Values estimated by a neural network for possibly hypothetical materials (not simulated directly):

When a monoclinic Ca4SeO3(201) slab (C2/m) (from the bulk band edges) is calculated with ML-HSE06 hybrid DFT, the VBM depth below vacuum is 4.66 eV.
When orthorhombic BaSnSeS (Cmm2) is calculated with ML-r2SCAN+rVV10, the ΔH_f is -1.42 eV/atom.
When tetragonal intermetallic Mn2NiIr9 (P4/mmm) is calculated with ML-r2SCAN meta-GGA, the rigidity modulus is 175 GPa.
We ran ML-r2SCAN+rVV10 on orthorhombic TlHg3As2Cl3 (Pbcm) and found that its hole mass is 0.61 m_0.
We ran ML-DFT (PBEsol) on tetragonal intermetallic Fe8Cd (I4/mmm) and found that its room-temperature resistivity is 13.5 μΩ-cm.
When the interface of β-Al0.25In0.25Ga1.5O3 with β-AlGaO3 on a (−201) β-In0.25Ga1.75O3 substrate is calculated with an ML model of a dielectric-dependent hybrid + SOC (remark: this method failed a lab check), the conduction band offset (β-AlGaO3 relative to β-Al0.25In0.25Ga1.5O3) is 0.65 eV.
We ran ML-r2SCAN+U and HSE06 on CaTbMo2O8 (I-4) and found that its electronic dielectric constant is 4.26.
When trigonal Pt2SnS3 (platinum tin sulfide) (P-3m1) is calculated with ML-r2SCAN meta-GGA, the intraband plasma frequency is 2.60 eV.
We ran ML-r2SCAN+D3 on amorphous Si16Ge19Te65 (remark: a learned potential made the glass) and found that its predicted E_gap (excl. tail states) is 1.07 eV.
When orthorhombic SnS(100) on top of rhombohedral RbLuS2(10-14) is calculated with ML-r2SCAN+rVV10 with HSE06 band edges, the valence band offset (SnS relative to RbLuS2) is 0.95 eV.
We ran ML-HSE06 + SOC on In0.5625Ga0.4375As/In0.25Ga0.75As on AlP(001) (remark: this method failed a lab check) and found that its conduction band offset (In0.25Ga0.75As relative to In0.5625Ga0.4375As) is 0.21 eV.
We ran ML-r2SCAN on a learned potential's paths on vacancy-mediated O self-diffusion in monoclinic Sc2Ga2Ni5O12 (scandium gallium nickel oxide) (Cm) (ion charge: -2, path: the easiest) and found that its migration barrier is 1.03 eV.
When GaAs/Al0.375Ga0.625P on GaP(110) is calculated with ML-HSE06 + SOC (remark: this method failed a lab check), the valence band offset (GaAs relative to Al0.375Ga0.625P) is 1.01 eV.
We ran ML-r2SCAN meta-GGA on Ni alloyed with P (T = 700 K) and found that its grain boundary segregation free energy is -1.02 eV.
We ran ML-r2SCAN meta-GGA on orthorhombic intermetallic Ta4FeInAl (Immm) and found that its B_0 is 169 GPa.
When cubic intermetallic Pd2BiTl (Fm-3m) is calculated with ML-r2SCAN, quasi-harmonic to first order, the mean linear thermal expansion coefficient at 300 K from r2SCAN is 22.7 ppm/°C.
When monoclinic La9Ti5Sn3Ge6 (lanthanum titanium tin germanide) (Cm) is calculated with ML-r2SCAN meta-GGA, the rigidity modulus is 38.0 GPa.
When CuRuO3 (Cmcm) is calculated with ML-r2SCAN+rVV10, the predicted band gap E_g is 0.00 eV.
When glassy Ta0.41Pb0.41Mg0.18O1.615 is calculated with ML-r2SCAN meta-GGA (remark: a learned potential made the glass), the ε_s is 20.2.
We ran ML-r2SCAN+rVV10 on a trigonal AlPo3Se2S3(01-11) slab (P-3m1) and found that its work function is 4.87 eV.
We ran ML-r2SCAN meta-GGA on tetragonal LaPtAuAs2 (lanthanum platinum gold arsenide) (I-4m2) and found that its intraband plasma frequency is 3.62 eV.
We ran ML-r2SCAN meta-GGA on glassy Ge9Si27Te64 (remark: a learned potential made the glass) and found that its ε_s is 12.3.
We ran an ML model of a learned potential on amorphous Ga11Si10As46Se33 and found that its mass density (ρ) is 4.23 g cm⁻³.
We ran ML-r2SCAN meta-GGA on orthorhombic SrGa2GeO3N2 (P2_12_12_1) (remark: without LO-TO splitting) and found that its highest-frequency Γ mode without LO–TO splitting is 881 1/cm.
When Y3Ta2CrTe8 (Pmm2) is calculated with ML-r2SCAN+rVV10, the predicted band gap E_g is 0.00 eV.
We ran ML-r2SCAN+rVV10 on orthorhombic C6H8MnO4S2 (P2_12_12) and found that its predicted band gap E_g is 2.77 eV.
When GaBN2 (Pm-3n) is calculated with ML-r2SCAN meta-GGA, the r2SCAN-calculated ε_inf is 3.94.
When NdNi2Sn2 (P4/nmm) is calculated with ML-r2SCAN meta-GGA, the rigidity modulus is 37.3 GPa.
We ran ML-r2SCAN meta-GGA on Re3Al on amorphous SiO2 (remark: a learned potential made the glass; this method failed a lab check) and found that its effective workfunction Φ_eff is 4.08 eV.
When hexagonal AlNb3O6 (aluminum niobium oxide) (P6_3/mcm) is calculated with ML-HSE06 hybrid DFT (remark: without LO-TO splitting), the highest-frequency Γ mode without LO–TO splitting is 781 1/cm.
When triclinic K4NbV3O12 (potassium niobium vanadium oxide) (P-1) is calculated with ML-DD-RSH-CAM with spin-orbit coupling, the predicted band gap E_g is 6.76 eV.
We ran ML-r2SCAN meta-GGA on Zr2Co3Ge (P63/mmc) and found that its predicted band gap E_g is 0.00 eV.